1. Sc2ZrGa2 (space group P4/mbm): ML-DFT-r2SCAN volume-normalized absorption cross section of a small nanosphere in water (400–700 nm) 21 μm²/μm³
2. Sc4Pt2PdSn (space group R-3m): ML-DFT-r2SCAN volume-normalized absorption cross section of a small nanosphere in water (400–700 nm) 21 μm²/μm³
3. SrGa2Al2 (space group P4/nmm): ML-DFT-r2SCAN volume-normalized absorption cross section of a small nanosphere in water (400–700 nm) 9 μm²/μm³
4. ScPdSn₆ (space group P4/mmm, tetragonal): ML-DFT-r2SCAN volume-normalized absorption cross section of a small nanosphere in water (400–700 nm) 10 μm²/μm³
5. Sc₄SnO₃ (space group I4/mmm, tetragonal): ML-DFT-r2SCAN volume-normalized absorption cross section of a small nanosphere in water (400–700 nm) 20 μm²/μm³
6. Sc₂AuSi (space group P4/mmm, tetragonal): ML-DFT-r2SCAN volume-normalized absorption cross section of a small nanosphere in water (400–700 nm) 17 μm²/μm³
7. Y₅Ru₂Rh (space group I4/mcm, tetragonal): ML-DFT-r2SCAN volume-normalized absorption cross section of a small nanosphere in water (400–700 nm) 14 μm²/μm³
8. HfZrMnNi₄ (space group P6̄2m, hexagonal): ML-DFT-r2SCAN volume-normalized absorption cross section of a small nanosphere in water (400–700 nm) 12 μm²/μm³
9. Ba2YRu (space group Pnma): ML-DFT-r2SCAN volume-normalized absorption cross section of a small nanosphere in water (400–700 nm) 20 μm²/μm³
10. Zr₄P₃S (space group I4/mmm, tetragonal): ML-DFT-r2SCAN volume-normalized absorption cross section of a small nanosphere in water (400–700 nm) 26 μm²/μm³
11. Ca₃Fe₃Ag₄Ge₆Rh₁₃ (space group P4/mmm, tetragonal): ML-DFT-r2SCAN volume-normalized absorption cross section of a small nanosphere in water (400–700 nm) 15 μm²/μm³
12. YAsSe (space group I4/m, tetragonal): ML-DFT-r2SCAN volume-normalized absorption cross section of a small nanosphere in water (400–700 nm) 17 μm²/μm³